# Estimates from a network trained on simulations (not calculations)

When Hg2ZnS3 (space group P3m1) is calculated with ML-r²SCAN+rVV10, the mean linear thermal expansion at 300 K is 5.0 ppm/K.
When Nb2Si (space group I4/mcm) is calculated with ML-r²SCAN, quasi-harmonic to first order, the mean linear thermal expansion at 300 K by r2SCAN is 6.0 10⁻⁶/K.
When Ca3Tl7Ag7O16 (space group Cmcm) is calculated with ML-DFT (r2SCAN), the mean linear thermal expansion at 300 K is 10.4 ppm/K.
When Pd5Te8 (space group P-3m1) is calculated with ML-r²SCAN, quasi-harmonic to first order, the mean linear thermal expansion at 300 K by r2SCAN is 13.4 10⁻⁶/K.
When Ti5Bi2Te2 (space group P4/mmm) is calculated with ML-DFT (r2SCAN), the mean linear thermal expansion at 300 K is 14.1 ppm/K.
When LaScS3 (space group Pnma) is calculated with ML-r²SCAN, quasi-harmonic to first order, the mean linear thermal expansion at 300 K by r2SCAN is 10.0 10⁻⁶/K.
We ran ML-r²SCAN+rVV10 on Ba7HfCu4Te11 (space group F-43m) and found that its mean linear thermal expansion at 300 K is 14.7 ppm/K.
We ran ML-r²SCAN, quasi-harmonic to first order on Y11HfZn21Ga9 (space group P3m1) and found that its mean linear thermal expansion at 300 K by r2SCAN is 14.9 10⁻⁶/K.
When MgGe2Se5 (space group Cc) is calculated with ML-r²SCAN+rVV10, quasi-harmonic to first order, the mean linear thermal expansion at 300 K by r2SCAN is 11.3 10⁻⁶/K.
When Sc7In (space group Fm-3m) is calculated with ML-r²SCAN, quasi-harmonic to first order, the mean linear thermal expansion at 300 K by r2SCAN is 11.0 10⁻⁶/K.
When Sc7O2N5 (space group Immm) is calculated with ML-r²SCAN+U, the mean linear thermal expansion at 300 K is 7.8 ppm/K.
We ran ML-r²SCAN, quasi-harmonic to first order on Ti2CrB6 (space group P6/mmm) and found that its mean linear thermal expansion at 300 K by r2SCAN is 5.8 10⁻⁶/K.
When Na2Cr2NpS6 (space group C2/m) is calculated with ML-r²SCAN+rVV10, quasi-harmonic to first order, the mean linear thermal expansion at 300 K by r2SCAN is 14.6 10⁻⁶/K.
When InZrO3F (space group P21) is calculated with ML-r²SCAN, quasi-harmonic to first order, the mean linear thermal expansion at 300 K by r2SCAN is 6.1 10⁻⁶/K.
We ran ML-r²SCAN+rVV10, quasi-harmonic to first order on BaNdAgTe3 (space group Cmcm) and found that its mean linear thermal expansion at 300 K by r2SCAN is 15.6 10⁻⁶/K.
We ran ML-r²SCAN, quasi-harmonic to first order on Ca2YCu3O7 (space group Pmmm) and found that its mean linear thermal expansion at 300 K by r2SCAN is 13.2 10⁻⁶/K.